Estimated by a model fitted to DFT

| Crystal | Symmetry | Case | Method | Result |
|---|---|---|---|---|
| low quartz (SiO2) | - | As substitutional on Si neighboring an As substitutional on O (As(Si)–As(O)) | surrogate HSE | E_b for Fermi level in the middle of the gap (isolated defects minus complex) 3.22 eV |
| Ga1 In1 O4 Zn1 | P2/m, #10 | Ti substitutional on Ga neighboring a Li substitutional on Zn (Ti(Ga)–Li(Zn)), atomically ordered alloy | estimated HSE | E_b for Fermi level at the conduction band minimum (isolated defects minus complex) 0.5 eV |
| A-La2O3 | - | Y substitutional on La neighboring a Ti substitutional on La (Y(La)–Ti(La)) | ML-estimated HSE | E_b for Fermi level at the conduction band minimum (isolated defects minus complex) -0.06 eV |
| alpha-Al2O3 | - | Cr interstitial defect neighboring a Zr substitutional on Al (Cr(i)–Zr(Al)) | ML-estimated HSE | E_b for Zr(Al)[+] + Cr(i)[+] ⇌ (Zr(Al)-Cr(i))[2+] (isolated defects minus complex) -0.08 eV |